Machine-learning estimates, not calculations

At the ML-r²SCAN+rVV10 level, P-421m BaS3(001) on P-1 Ca2V2O7(100) shows a work of separation per unit area of 0.7 J/m^2.
At the ML-r²SCAN+rVV10 level, orthorhombic SrRuO3 (100) on top of cubic BaNbO3 (110) shows a work of separation per unit area of 4 J/m^2.
According to ML-r²SCAN+rVV10, P63/mmc Ti2InN(0001) on I4/mmm WSi2(101) has a work of separation per unit area of 4.4 J/m^2.
At the ML-r²SCAN+rVV10 level, cubic YSb (100) on top of C15 YRh2 (111) shows a work of separation per unit area of 2.1 J/m^2.